Rough figures, taken from calculations and perturbed at random

formula, space group, system, theory, remark, result
c-indium oxide, -, oxygen–hydrogen defect pair (O(i)–H(i)), approximate HSE06, -, pairing energy (energy released on pairing) for H(i)^{1+} + O(i)^{2-} ⇌ (H(i)–O(i))^{1-} 1.07 eV
rock-salt magnesium oxide, -, vacancy–titanium defect pair (V(O)–Ti(Mg)), approximate HSE06, -, pairing energy (energy released on pairing) for neutral defects 1.11 eV
2H-molybdenum disulfide, -, hydrogen–tantalum defect pair (H(i)–Ta(Mo)), approximate HSE06, -, pairing energy (energy released on pairing) for Ta(Mo)^{1-} + H(i)^{0} ⇌ (Ta(Mo)–H(i))^{1-} 0.18 eV
wurtzite aluminum nitride, -, silicon–scandium defect pair (Si(Al)–Sc(Al)), approximate HSE06, -, pairing energy (energy released on pairing) for Sc(Al)^{0} + Si(Al)^{1-} ⇌ (Sc(Al)–Si(Al))^{1-} 0.7 eV
monoclinic hafnium oxide, P21/c, oxygen–silicon defect pair (O(i)–Si(Hf)), approximate HSE06, -, pairing energy (energy released on pairing) for Fermi level at the host's own trapped hole's level 0.3 eV
sinoite (disilicon dinitride oxide), -, vacancy–nitrogen defect pair (V(O)–N(O)), approximate HSE06, -, pairing energy (energy released on pairing) for EF at midgap 0.22 eV
4H-silicon carbide, P63mc, defect pair of a substitutional vanadium impurity at the silicon site and a substitutional fluorine impurity at the carbon site, approximate HSE06, -, pairing energy (energy released on pairing) for F(C)^{0} + vanadium(Si)^{1-} ⇌ (F(C)–vanadium(Si))^{1-} 2.05 eV
alpha-quartz germanium dioxide, -, hydrogen–yttrium defect pair (H(i)–Y(Ge)), approximate HSE06, Y_Ge can rearrange into a lower defect, pairing energy (energy released on pairing) for Y(Ge)^{0} + H(i)^{1+} ⇌ (Y(Ge)–H(i))^{1+} 1.05 eV
sapphire (alumina), -, vacancy–hafnium defect pair (V(Al)–Hf(Al)), approximate HSE06, v_Al can rearrange into a lower defect, pairing energy (energy released on pairing) for Hf(Al)^{1+} + V(Al)^{3-} ⇌ (Hf(Al)–V(Al))^{2-} 1.86 eV
CuAu-I ordered InGaAs2, -, "tellurium–beryllium defect pair (Te(As)–Be(Ga)), ordered alloy structure", approximate HSE06, -, pairing energy (energy released on pairing) for Be(Ga)^{1-} + Te(As)^{1+} ⇌ (Be(Ga)–Te(As))^{0} 0.74 eV
c-boron arsenide, -, silicon–arsenic defect pair (Si(B)–As(B)), approximate HSE06, -, pairing energy (energy released on pairing) for As(B)^{0} + Si(B)^{1+} + 2 e⁻ ⇌ (As(B)–Si(B))^{1-} 0.31 eV
diamond cubic Si, Fd-3m, Sb on Si's site next to interstitial F, approximate HSE06, -, pairing energy (energy released on pairing) for neutral defects 1.61 eV